ML-r²SCAN predicts that MgSc4ZnO8 (Fd-3m) (at 300 K) has a CV of 2.7 MJ/(m³ K).